# Learned estimates of DFT results for known or invented materials (not first-principles results)

a Te3SeO8(001) (P-1)/ZnTe(110) (F-43m) stack was studied in ML-r²SCAN+rVV10 (remark: this method failed a lab check), where its interfacial work of separation equals 0.16 J m⁻². Within ML-HSE06, the In4Si2O8(OH)F3 (010) surface (Pc, No. 7) (from the bulk band edges) is found to have an IP of 9.20 eV. MnAl2Si (P63/mmc) was studied in ML-r²SCAN, where its estimated band gap equals 0.00 eV. Within ML-r²SCAN+rVV10, TaV8Mo3S24 (P2/c, No. 13) (remark: without LO-TO splitting) is found to have a highest optical phonon frequency at Γ of 468 cm⁻¹.